To the reader: each result here is what a machine-learned model estimates the named functional would give, not a calculation or measurement. Some random noise has been added.

[ML-predicted HSE06] The defect-pair binding energy for interstitial N and vanadium occupying one Zr site in adjacent positions in the monoclinic ZrO2 lattice (remark: all defects neutral) is 3.97 eV.
Property: neutral-pair binding energy (positive when the pair is more stable than its separate neutral parts); system: the 1NN complex of Si on the O sublattice with substitutional Cr on the Sc site in Sc2O3 (Ia-3); ML-predicted HSE06 value: about 2.02 eV.
Method: ML-predicted HSE06; property: sequential binding energy (energy with which the preformed neutral cluster holds one further neutral interstitial); structure: the defect in germanium made by adding the Hf interstitial to a single Bi4V defect; value: 0.9 eV.
Property: relaxed work of separation (impurity left on the energetically preferred surface); system: the Au(111)/rock salt-type TiN(001) junction incorporating 11.2 F atoms per square nanometre (remark: not checked against measurements); ML-predicted r2SCAN value: 0.3 J/m².
Turning to an interstitial Ni atom at the interface of Lu5Si3 on Si(001) (remark: an idealized interface), the ML-predicted r2SCAN segregation energy per dopant atom amounts to -1.8 eV.
ML-predicted HSE06 | interstitial Pt with the Zr_i defect as its nearest neighbour in C | neutral-pair binding energy | 4.72 eV
What does ML-predicted r2SCAN give for the segregation energy (energy change on moving the dopant from inside the semiconductor to its most stable interface site) of a single S atom replacing Ge at the Ru (hcp)/Ge(001) interface (remark: an idealized interface)? about -2.5 eV.
The defect-defect binding energy obtained with ML-predicted HSE06 for the La_Al substitutional defect directly beside the P_Al substitutional defect in AlAs (F-43m) (remark: all defects neutral) is 0.66 eV.
In the ML-predicted r2SCAN description of an interstitial Zn atom in the interfacial region of LaOs2/Si(111) (remark: an idealized interface), the segregation energy (best interface site versus semiconductor bulk, negative values favour pile-up) is about -2.4 eV.
Question: For the Nb_i defect paired with interstitial Zr at nearest-neighbour distance in SiGe, ordered as zinc blende (the real alloy is random) (remark: all defects neutral), what is the pairwise binding energy in ML-predicted HSE06? Answer: 1.4 eV.
In this work, the neutral-pair binding energy (positive when the pair is more stable than its separate neutral parts) for one La atom in place of a host Ge atom directly beside Sc substituting for Ge in SiGe at the ML-predicted HSE06 level is about 1.5 eV.
According to ML-predicted r2SCAN, the interface segregation energy (referenced to the dopant inside the semiconductor, negative if the best interface site attracts it) for an interstitial Na atom in the interfacial region of amorphous TiZrO4/Ge(001) (remark: an idealized interface; a learned potential made the glass) equals -2.75 eV.
Method: ML-predicted r2SCAN+rVV10; property: interfacial work of separation (both surfaces relaxed, impurity retained by the one that binds it more strongly); structure: the Rh(111)/O-ended PdCoO2(0001) (delafossite structure) boundary decorated with 8.3 S atoms per square nanometre (remark: this method has passed no lab check, and failed one on pairs that react); value: 0.9 J/m2.
The ML-predicted r2SCAN data give the bulk-to-interface transfer energy (dopant energy at the best interface site minus that in the semiconductor) for an interstitial C atom at the buried interface of amorphous Y0.6B0.4O1.5-covered Si(001) (remark: an idealized interface; a learned potential made the glass) as -0.2 eV.
